Q: What does ML-r²SCAN give for an isolated Ru solute atom in In (indium) [#139]?
A: The enthalpy of dissolution of the solute from its elemental form is 1.27 eV.

Q: What does ML-r²SCAN give for N2ScTa [#160]?
A: The B0 is 288 GPa.

Q: What does ML-HSE06 give for CuNaTe2 [#14]?
A: The high-frequency dielectric constant is 10.8.

Q: What does ML-r²SCAN give for the CdZr (201) surface [#62]?
A: The E_vac − EF is 3.95 eV.

Task: estimate the ML-r²SCAN result for amorphous InAgTe (atomic ratio In:Ag:Te = 37:8:55) (remark: a learned potential made the glass).
Answer: total dielectric constant (electronic + ionic) 21.5

Task: estimate the ML-HSE06 result for K2Pd3Se4 [Fddd].
Answer: high-frequency dielectric constant 7.04

Q: What does ML-HSE06+SOC give for Zn0.875Mg0.125S0.4375Se0.5625/MgS0.625Se0.375 on ZnS0.4Te0.6(110) (remark: this method failed a lab check)?
A: The Ec(MgS0.625Se0.375) - Ec(Zn0.875Mg0.125S0.4375Se0.5625) is 0.65 eV.

Q: What does ML-r²SCAN give for GaN2Y3 [#194]?
A: The ħω_p (r²SCAN) is 3.78 eV.